Estimates, from a fitted model

Columns: ML-estimated energy gap [electron volts]; ML-estimated atomic volume [Å³]; ML-estimated highest optical mode frequency [meV]; ML-estimated bulk modulus [GPa]
Lu3In0.4Ga4.6O12: 4.8 11.56 95.5 178
ZnSc0.02Cr1.98O4: 3.0 10.36 84.6 206
Ca2Mg3Zn4Te7S6: 1.5 25.2 43.5 43.5
HCu2Sc3O7: 2.6 10.78 174 135
Yb0.05Hg0.95Cl2: 4.2 27.6 39.7 17.3
Al7H8O5: 5.3 10.87 227 55
Cs3B6ClO10: 6.8 15.07 184 49.5
Hf0.3Rh0.7Se2: 0.79 20.2 33.0 71